Surrogate-model predictions

Task: estimate the estimated hybrid DFT (HSE06) result for Be at an interstitial site adjacent to Mn at an interstitial site in alpha-alumina.
Answer: E_b (positive means attraction) for Beᵢ²⁺ + Mnᵢ²⁺ → (Beᵢ-Mnᵢ)⁴⁺ -1.12 eV

Task: estimate the surrogate hybrid DFT (HSE06) result for substitutional Fe on the Si site adjacent to substitutional Sn on the Hf site in HfSiO₄ (hafnium silicate) in I4₁/amd.
Answer: E_b (positive means attraction) for Fe_Si⁰ + Sn_Hf⁰ → (Fe_Si-Sn_Hf)⁰ 0.27 eV

Task: estimate the surrogate hybrid DFT (HSE06) result for Fe on Hf's site next to interstitial Na in HfO2 in Pca21 (remark: shallow levels aren't counted).
Answer: (3+/2+) triple donor level above the valence band 0.22 eV

Task: estimate the ML-estimated hybrid DFT (HSE06) result for migration of the vanadium interstitial in GaAs (gallium arsenide) in F4̄3m (zinc-blende, triply positive).
Answer: migration barrier 1.47 eV

Q: What does ML-estimated hybrid DFT (HSE06) give for Cl on O's site next to Ta on Ge's site in rutile GeO2 in P42/mnm?
A: The E_b (positive means attraction) for p-type limit, E_F = E_v is -0.55 eV.

Task: estimate the surrogate hybrid DFT (HSE06) result for migration of the Lu interstitial in InP (indium phosphide) in F4̄3m (zinc-blende, triply positive).
Answer: migration barrier 1.8 eV

Task: estimate the ML-predicted hybrid DFT (HSE06) result for substitutional As on the O site adjacent to substitutional Si on the Al site in rhombohedral lanthanum aluminate in R3̄c.
Answer: E_b (positive means attraction) for As_O⁺ + Si_Al⁺ → (As_O-Si_Al)²⁺ 0.25 eV

Task: estimate the estimated hybrid DFT (HSE06) result for F on C's site next to O on C's site in 4H-SiC in P63mc.
Answer: E_b (positive means attraction) for F_C⁺ + O_C²⁺ → (F_C-O_C)³⁺ -0.1 eV

Task: estimate the ML-hybrid DFT (HSE06) result for substitutional S on the O site adjacent to H at an interstitial site in C-type scandium oxide (remark: shallow levels aren't counted).
Answer: (+/−) transition level above the valence band 3.91 eV

Task: estimate the ML-estimated hybrid DFT (HSE06) result for a Bi substitutional adjacent to a Te substitutional in diamond-cubic germanium.
Answer: E_b (positive means attraction) for Bi_Ge⁺ + Te_Ge²⁺ + 2 e⁻ → (Bi_Ge-Te_Ge)⁺ 0.33 eV

Q: What does ML-hybrid DFT (HSE06) give for substitutional Al on the Si site adjacent to Cr at an interstitial site in quartz (silica) in P3₂21?
A: The E_b (positive means attraction) for neutral defects is 4.93 eV.

Task: estimate the ML-estimated hybrid DFT (HSE06) result for F on N's site next to interstitial Fe in Si2N2O in Cmc21.
Answer: E_b (positive means attraction) for F_N⁻ + Feᵢ⁰ → (F_N-Feᵢ)⁻ 1.95 eV